Machine-learned estimates follow: all values approximate what the named method would give, and none is a calculation or measurement. Some random noise has been added.

The short answer is that the estimated r2SCAN+rVV10 relaxed separation work (lower of the values for leaving the impurity on the film or on the substrate) for an overlayer of Pd(111) on Mo2C(101) (ζ-Fe2N structure) with Mg at 14.2 atoms per nm² at the buried interface (remark: this method has passed no lab check, and failed one on pairs that react) is about 3.3 J/m².
The estimated HSE06 result for the neutral binding energy (referenced to the two isolated neutral defects, positive if pairing is favoured) of Cl substituting for Se with Ba on the Mo sublattice as its nearest neighbour in monolayer MoSe2 is 2.2 eV.
Q: What is the estimated r2SCAN segregation energy per dopant atom for the Zr_i defect at the Si(111) face beneath a layer of CoSi (FeSi type) (remark: an idealized interface)? A: about -3.31 eV.
In estimated HSE06, the neutral-pair binding energy associated with the nearest-neighbour pair of F substituting for Ge and F occupying one Ge site in SiGe, ordered as zinc blende (the real alloy is random) is 1.9 eV.
Using estimated r2SCAN, we find that the interface segregation energy (lowest-energy interface site minus semiconductor bulk site) for F at an interstitial site at the interface between ZrSi2 and SiGe(110) (remark: an idealized interface) is -1.26 eV.
For Sn on the Si sublattice where amorphous Al2Hf2O7 meets Si(001) (remark: an idealized interface; a learned potential made the glass), we find the estimated r2SCAN interfacial segregation energy to be about 0.2 eV.
As for the Ni3Ge/Si(111) interface with an extra Na atom between lattice sites (remark: an idealized interface), the segregation energy with estimated r2SCAN comes out at -1.6 eV.
For substitutional Mo on the Ga site and the Cu_Ga substitutional defect in adjacent positions in the GaSb lattice (remark: all defects neutral), the estimated HSE06 binding energy is 0.3 eV.
The table lists the estimated r2SCAN work of separation (relaxed separated slabs minus the joined interface, per unit area, with the impurity on its preferred side) for Al(111) bonded to MoSi2(101) (molybdenum disilicide structure) with 13.6 atoms of B per square nanometre in between (remark: not checked against measurements) as 1.78 J/m2.
At the estimated r2SCAN level, the interfacial work of separation (both surfaces relaxed, impurity retained by the one that binds it more strongly) for an interface holding 1.1e15 F atoms per square centimetre between K(110) and Hf-ended HfB2(0001) (aluminium diboride structure) (remark: not checked against measurements) is 0.5 J/m2.
What does estimated HSE06 give for the defect-defect binding energy of a single Na interstitial and Co at an interstitial site in adjacent positions in the silicon lattice (remark: all defects neutral)? 1.3 eV.
We consider a vacancy decorated with one Al and two Zn on adjacent substitutional sites in germanium, for which the estimated HSE06 full dissociation energy (cost of separating the cluster into a vacancy and individual dopants, all neutral) is about 2.46 eV.
For the Al_i defect and Mn at an interstitial site side by side in CdTe, we find the estimated HSE06 binding energy (neutral pair relative to its separate neutral parts, positive if bound) to be about 2.0 eV.
Estimated r2SCAN predicts the bulk-to-interface segregation energy for the Au interstitial placed at the Pt-on-Ge(001) interface (remark: an idealized interface) to be -2.59 eV.
